At the ML-r2SCAN level, Na2SrO2 (P-3m1) shows an optical dielectric constant of 3.1.
According to ML-HSE06, BiCuTiO4 (P21/c) has an optical dielectric constant of 5.8.
At the ML-r2SCAN level, Na2Zn2CdGe3O10 (Pc) shows an optical dielectric constant of 3.1.
According to ML-HSE06, AgVP2S6 (P1) has an optical dielectric constant of 6.2.
At the ML-r2SCANh level, Zn2LaSbO6 (R3) shows an optical dielectric constant of 4.0.
At the ML-r2SCAN level, La2Ce5Pr4Zr10O39 (Pm) shows an optical dielectric constant of 5.1.
At the ML-HSE06 level, Ca4Ni3F14 (P-62m) shows an optical dielectric constant of 2.3.
At the ML-HSE06 level, Tl2HfCl5·H2O (Pnma) shows an optical dielectric constant of 3.6.
According to ML-r2SCAN+U and HSE06, BaCu3Si7Ni3O21 (P21/c) has an optical dielectric constant of 3.0.
According to ML-r2SCAN, ZnSnO3 (R-3) has an ε_elec from r2SCAN of 4.2.
According to ML-r2SCAN, Pb6GeO8 (P63mc) has an optical dielectric constant of 4.9.
At the ML-r2SCAN and r2SCAN+rVV10 level, Cd2BaSe2O (P-1) shows an optical dielectric constant of 5.5.